Estimates, from a fitted model

Columns: ML-estimated lattice parameter a [Å]; ML-estimated polycrystalline shear modulus [gigapascals]; ML-estimated melting point [kelvin]; ML-estimated bulk modulus [GPa]
Br$_2$O$_5$ (P6$_3$/mmc) | 6.82 11.7 379 17
In$_3$SeI (R3m) | 6.065 11.7 705 24
CuFe$_2$S$_{3.91}$Se$_{0.09}$ (Fd$\bar{3}$m) | 9.62 34.6 1197 90
YCu$_4$Ge$_{12}$ (Im$\bar{3}$) | 8.26 46.5 939 90
EuRu$_2$Be$_{10}$ (P4$_2$/nnm) | 8.54 93 1822 130
HoRhSn$_5$ (P4/mmm) | 4.778 33.5 1229 79
Zr$_5$MgSi$_3$ (P6$_3$/mcm) | 8.24 77 2143 120
InNi$_{0.2}$Mg$_{0.8}$ (P6/mmm) | 8.32 22.3 788 55
Pr$_2$Si (P6$_3$/mmc) | 4.570 27.7 1621 54
InSbF$_6$ (R$\bar{3}$) | 7.55 10.2 644 16
Gd0.9Y0.1PtBi (P-62m) | 7.24 43.2 1711 100
Sr8Ga20.9Si4Ge21.1 (Pm-3n) | 7.44 34.8 923 64
Zr$_2$La$_2$S$_2$O$_5$ (I4/mmm) | 4.144 61 2268 120
CsB(CO)$_4$ (I4$_1$/a) | 9.11 11.4 814 20
MgCuGe (F$\bar{4}$3m) | 6.125 41.9 1098 80
BaCo$_5$ (P6/mmm) | 5.045 34.5 1352 80